| Formula | Symmetry | System | Functional | Result |
|---|---|---|---|---|
| SrLaB | Cmcm, no. 63 | (001) facet | ML-r2SCAN | hydrogen adsorption energy calculated with the r²SCAN functional -0.85 eV |
| La2Te3 | C2/c | (101) surface | ML-RPBE | ΔE_O (RPBE) 0.19 eV |
| YGeBi | Cmcm, no. 63 | (010) facet | ML-RPBE | ΔE_N (RPBE) 0.40 eV |
| DyY₆Ge₆ | Cmcm, no. 63 | (010) facet | ML-RPBE | ΔE_H (RPBE) -0.41 eV |
| FeCo₁₄Ge | P4/mmm, no. 123 | (001) facet | an ML model of the study of adsorption in HSE06 (starting from r2SCAN's structures) | HSE06 ΔE_ads(H) -0.50 eV |
| Rh6ZnSi3As | P-6m2 | (10-11) surface | an ML model of the study of adsorption in HSE06 (starting from r2SCAN's structures) | HSE06 ΔE_ads(H) -0.58 eV |
| Co7Ge | Pmm2 | (110) surface | ML-r2SCAN | hydrogen adsorption energy calculated with the r²SCAN functional -0.64 eV |
| Cr₂FeC | Pnma, no. 62 | (110) facet | ML-r2SCAN | oxygen adsorption energy calculated with the r²SCAN functional -1.80 eV |
| FrNb4Cr7Te20 | I41/amd | (105) surface | ML-RPBE | ΔE_H (RPBE) 0.03 eV |
| K₂Ir₂Pt₂GaAs₃ | C2, no. 5 | (101̄) facet | an ML model of the study of adsorption in HSE06 (starting from r2SCAN's structures) | CH₃ adsorption energy (HSE06) 0.50 eV |
| LiCrO₃ | Pccn, no. 56 | (010) facet | ML-RPBE | ΔE_N (RPBE) 2.51 eV |
| Mn₄Ni₄RuPd₃In₄ | P4̄3m, no. 215 | (110) facet | ML-r2SCAN | nitrogen adsorption energy calculated with the r²SCAN functional -0.71 eV |
| WNiGa | P6₃/mmc, no. 194 | (101̄0) facet | ML-BEEF-vdW, on RPBE's structures | H adsorption energy (BEEF-vdW) -0.61 eV |
| LiY₄AlSi₂ | C2/m, no. 12 | (110) facet | an ML model of the study of adsorption in HSE06+D4 (starting from r2SCAN's structures) | energy of adsorption of hydrogen from D4-corrected HSE06 -1.05 eV |
| HfNbSi3 | Cmcm | (010) surface | ML-r2SCAN | hydrogen adsorption energy calculated with the r²SCAN functional -0.14 eV |
| CoAl₆Ge₂ | P6̄2m, no. 189 | (101̄0) facet | ML-r2SCAN | CO adsorption energy using the regularized-restored SCAN (r²SCAN) functional -0.83 eV |